Estimates, from a fitted model

Columns: ML-estimated bandgap [electronvolts]; ML-estimated highest optical phonon frequency [cm⁻¹]
Hf0.9Ir0.1O2 | 2.91 800
Ge0.58Ti0.42O2 | 3.41 880
potassium metagermanate | 4.83 790
Al1.8In0.2Se3 | 2.96 430
Cl6PtSn2 | 2.47 360
BaAg1.7Cu0.3S2 | 1.90 290
SnS2O6 | 4.75 1100
Br4InRb | 3.84 230